Sn5Zn2 [C2/c, monoclinic] by ML-r2SCAN => mass per unit volume 6.70 g cm⁻³
CrI6LiRb2 [P-3m1, trigonal] by ML-r2SCAN+U+rVV10 => energy separation to the next valence band of the same spin 0.036 eV
CaF4Zn [P21/c, monoclinic], (010) surface, from the bulk band edges by ML-HSE06 => electron affinity χ 2.26 eV
Au2BiLi [P21/m, monoclinic] by ML-r2SCAN => estimated band gap with SOC 0.00 eV
CaIrO6Te [R3m, rhombohedral] by ML-r2SCAN => separation between the lowest conduction band and the next one of the same spin 1.08 eV
Ir4NbV3 [P4/mmm, tetragonal] by ML-r2SCAN => MFA critical temperature Tc 329 K
Na7O6Ta [R3, rhombohedral] by ML-r2SCAN => estimated spin-orbit-corrected direct band-gap energy 3.28 eV
FeGa4LaNi2Tl2 [P4mm, tetragonal] by ML-r2SCAN => magnetic moment 0.001 μB/atom